# Estimates from a network trained on simulations for known or invented materials

Calculations on NiRh<sub>6</sub>Pt [P4/mmm] with ML-DFT-r2SCAN yield a formation energy per atom of 0.02 eV atom⁻¹.

Calculations on Sr3CaCu3Pd9 [P1] with ML-DFT-r2SCAN yield a formation energy per atom of -0.48 eV atom⁻¹.